ML-r2SCAN+rVV10 with HSE06 band edges predicts that P4/mmm Sr2Nb5O9 (001) deposited on Fm-3m sodium chloride (100) (remark: this method failed a lab check) has an n-type Schottky barrier height of 2.20 eV.
ML-r2SCAN+rVV10 gives the HfNBr homobilayer (remark: this method failed a lab check) an energy per unit area required to separate the layers of 0.254 J m⁻².